Surrogate-model predictions

Crystal; Theory; Remark; W_sep [J/m²]
rock-salt TbN(100) with a SiO2(001) (P43212) overlayer; ML-r2SCAN+rVV10; -; 2.03
Cccm SrGa2Te4(010) on R-3m RbTbS2(0001); ML-r2SCAN+rVV10; -; 0.76
zinc-blende ZnTe(111)B with a hexagonal TaB2(10-11) overlayer; ML-r2SCAN+rVV10; this method failed a lab check: work of separation; 0.74
La(001)/N-terminated TaN(11−21) (ε-TaN structure) interface; ML-r2SCAN+rVV10; this method has passed no lab check, and failed one on pairs that react; 3.14
Al(111) on In2O3(11−20) (corundum structure); ML-r2SCAN+rVV10; this method failed a lab check: a work of adhesion's change between two substrates; 1.91
rhombohedral NaInS2(10-14) with a cubic Xe(111) overlayer; ML-r2SCAN+rVV10; -; 0.18
CdSb-type ZnAs(010) with a cubic CsPbCl3(100) overlayer; ML-r2SCAN+rVV10; -; 0.43
cubic RuAl(100) with a cubic Mo3Si(110) overlayer; ML-r2SCAN+rVV10; -; 5.85
C2/m Hf2Te(100) on Cmcm FeAl6(111); ML-r2SCAN+rVV10; -; 1.92
P-6m2 MoP(10-11) on Pm-3m Na3OCl(110); ML-r2SCAN+rVV10; this method failed a lab check: work of separation; 1.18
orthorhombic Sr2SnS4(100) with a hexagonal Ti(0001) overlayer; ML-r2SCAN+rVV10; this method failed a lab check: work of separation; 2.35
Pm-3m LaZn(100) on P-3m1 PtSe2(0001); ML-r2SCAN+rVV10; -; 1.93
Zn(0001)/KMgF3(110) (cubic perovskite structure) interface; ML-r2SCAN+rVV10; this method failed a lab check: a work of adhesion's change between two substrates; 0.36
Fm-3m TiN(100) on P-3m1 Ge2Sb2Te5(0001); ML-r2SCAN+rVV10; this method failed a lab check: work of separation; 0.61
Pmmn RuB2(110) on F-43m GaP(110); ML-r2SCAN+rVV10; this method failed a lab check: work of separation; 2.19
cubic LaZn(100) with a tetragonal Nb5Te4(110) overlayer; ML-r2SCAN+rVV10; -; 1.59